Surrogate-model predictions

- silicon, complex of a single Mn interstitial and Pt on the Si sublattice at nearest-neighbour separation: surrogate HSE06 binding energy for E_F pinned at the conduction band's bottom 1.46 eV
- rutile SnO2, C_Sn-N_O complex: ML-estimated HSE06 binding energy evaluated at the valence band's top 2.65 eV
- HfZrO4 [Pc], Al_Hf-V_O pair, an ordered alloy: ML-predicted HSE06 energy gain upon Al_Hf(-1) + v_O(-2) → Al_Hf–v_O(-3) -0.21 eV
- zinc-blende GaP [F-43m], C_Ga substitution next to a nickel atom at an interstitial site: ML-estimated HSE06 binding energy when E_F lies at the conduction band's bottom 0.97 eV
- alpha-quartz SiO2 [P3221], one Al atom in place of a host Si atom in the first coordination shell of interstitial O: ML-estimated HSE06 binding energy (positive if they attract) (Al_Si(+1) + O_i(+1) → Al_Si–O_i(+2)) 1.77 eV
- θ-Al2O3, Hf_Al substitution next to tin on the aluminum site: ML-predicted HSE06 binding energy in the neutral charge state 1.77 eV
- ZrSiO4 [I41/amd], complex of a manganese atom occupying a silicon site and a Li_i interstitial: ML-predicted HSE06 reaction energy gain for Mn_Si(-1) + Li_i(+1) → Mn_Si–Li_i(0) 0.8 eV
- InGaZnO4 [P2/m], nearest-neighbor pair of magnesium replacing a gallium atom and fluorine in place of one oxygen atom, an ordered alloy: estimated HSE06 binding energy evaluated at the conduction band's bottom 0.69 eV
- monoclinic HfO2, Mo_Hf-Sc_Hf complex: surrogate HSE06 binding energy for all-neutral constituents 2.97 eV
- rhombohedral LaAlO3 [R-3c], 1NN complex of the Al vacancy with Cd on the La sublattice: estimated HSE06 charge-conserving binding energy for Cd_La(-1) + v_Al(-1) → Cd_La–v_Al(-2) 0.34 eV
- 4H-SiC [P63mc], Bi occupying one C site and one Y atom in place of a host C atom on neighbouring sites: ML-estimated HSE06 complex binding energy with E_F at the conduction band's bottom 0.27 eV
- wurtzite GaN, complex of a S atom occupying a N site and an extra, interstitial Co atom: ML-estimated HSE06 binding energy (positive if they attract) (S_N(+1) + Co_i(+1) → S_N–Co_i(+2)) -0.58 eV
- h-BN, substitutional bromine on the nitrogen sublattice next to a V_B vacancy: ML-predicted HSE06 binding energy (Fermi level at the valence band's top) 4.56 eV
- bulk 2H-MoS2, Zr in place of one Mo atom beside Ge in place of one Mo atom: ML-estimated HSE06 binding energy of the complex formed via Ge_Mo(0) + Zr_Mo(-2) → Ge_Mo–Zr_Mo(-2) 0.12 eV
- SiGe, ordered as zinc blende (the real alloy is random), Pt on Si's site next to interstitial F: ML-HSE06 E_B (neutral) 0.92 eV
- anatase TiO2, nearest-neighbor pair of a Te_O substitution and Mg replacing a Ti atom: ML-predicted HSE06 energy lowering upon pairing, Mg_Ti(-2) + Te_O(+2) → Mg_Ti–Te_O(0) 1 eV